Q: What does ML-r2SCAN meta-GGA give for LaLiO4 (P-421m)?
A: The high-frequency dielectric constant ε_∞ (r2SCAN) is 3.49.

Q: What does ML-r2SCAN meta-GGA give for CuBi4O9 (Cmc21)?
A: The high-frequency dielectric constant ε_∞ (r2SCAN) is 7.49.

Q: What does ML-r2SCAN meta-GGA give for MnGa2Te3S (P1)?
A: The high-frequency dielectric constant ε_∞ (r2SCAN) is 7.76.

Q: What does ML-HSE06 hybrid DFT give for B4O3N2 (P21/m)?
A: The high-frequency dielectric constant is 2.90.

Q: What does ML-HSE06 hybrid DFT give for C5H6N2O5 (P-1)?
A: The high-frequency dielectric constant is 2.71.

Q: What does ML-HSE06 hybrid DFT give for Ca3Fe3SbSn2O14 (P321)?
A: The high-frequency dielectric constant is 3.59.

Q: What does ML-HSE06, on the structure from r²SCAN+U give for SmTmVNiO7 (P-1)?
A: The high-frequency dielectric constant is 5.44.

Q: What does ML-r²SCAN and HSE06 give for Ca7Bi2S10 (P-1)?
A: The high-frequency dielectric constant is 5.92.

Task: estimate the ML-HSE06, on the structure from r²SCAN result for CdMnSn2O6 (R3).
Answer: high-frequency dielectric constant 4.07

Q: What does ML-r²SCAN and r²SCAN+rVV10 give for MgGa2TeS6 (C2/c)?
A: The high-frequency dielectric constant is 7.58.

Task: estimate the ML-r²SCANh result for Sr6Si2Mo4S15O7 (P-1).
Answer: high-frequency dielectric constant 4.56

Q: What does ML-HSE06 hybrid DFT give for Cu2SnO5 (P63/mmc)?
A: The high-frequency dielectric constant is 6.92.

Q: What does ML-HSE06 hybrid DFT give for ordered Na0.5Li0.5LaC2O6 (P-1)?
A: The high-frequency dielectric constant is 2.80.

Task: estimate the ML-r2SCAN meta-GGA result for CaYAl3O7 (Cmm2).
Answer: high-frequency dielectric constant 3.03

Q: What does ML-HSE06, on the structure from r²SCAN give for Ba3Sb2O8 (R-3m)?
A: The high-frequency dielectric constant (HSE06) is 3.26.

Q: What does ML-HSE06 hybrid DFT give for NaSr2YIn2Te2Se5 (P-1)?
A: The high-frequency dielectric constant is 5.88.

Task: estimate the ML-r2SCAN meta-GGA result for PuCd3Sb4O15 (Cccm).
Answer: high-frequency dielectric constant ε_∞ (r2SCAN) 4.53

Task: estimate the ML-HSE06 hybrid DFT result for Cs2KAgF6 (P-4).
Answer: high-frequency dielectric constant 2.42

Q: What does ML-r2SCAN meta-GGA give for ordered Sr0.25Ca0.75O (R-3m)?
A: The high-frequency dielectric constant is 3.50.

Q: What does ML-r2SCAN meta-GGA give for HfV2O7 (C2/c)?
A: The high-frequency dielectric constant ε_∞ (r2SCAN) is 4.22.

Q: What does ML-HSE06 hybrid DFT give for GdCuO2 (P21/c)?
A: The high-frequency dielectric constant is 4.81.

Q: What does ML-HSE06, on the structure from r²SCAN+rVV10 give for K10Hf2Bi10Pb3 (C2/m)?
A: The high-frequency dielectric constant (HSE06) is 8.9.

Q: What does ML-HSE06 hybrid DFT give for ordered MgGeSb0.5P1.5 (C2)?
A: The high-frequency dielectric constant is 9.2.

Q: What does ML-r2SCAN meta-GGA give for Mg4Cd8Te3S9 (P-1)?
A: The high-frequency dielectric constant is 5.40.

Task: estimate the ML-r²SCAN+U and HSE06 result for TiPPbO4F5 (P-1).
Answer: high-frequency dielectric constant 2.75

Q: What does ML-r²SCANh give for CaBe2N2 (P-3m1)?
A: The high-frequency dielectric constant is 4.79.

Task: estimate the ML-r²SCAN and r²SCAN+rVV10 result for rocksalt SrPo.
Answer: high-frequency dielectric constant 6.17

Q: What does ML-r2SCAN meta-GGA give for Ag2CdSiSe2O2 (C2)?
A: The high-frequency dielectric constant is 5.75.

Task: estimate the ML-HSE06 hybrid DFT result for Hf3Pa2NbAl2GaO18 (P3m1).
Answer: high-frequency dielectric constant 4.26

Q: What does ML-r2SCAN meta-GGA give for AgAlSnTe4 (I-4)?
A: The high-frequency dielectric constant ε_∞ (r2SCAN) is 9.7.

Task: estimate the ML-r²SCAN+U and HSE06 result for NaAc3Co2O9 (P321).
Answer: high-frequency dielectric constant 5.36

Q: What does ML-r2SCAN meta-GGA give for ordered Mg0.3Zn0.7F2 (P2/m)?
A: The high-frequency dielectric constant is 2.25.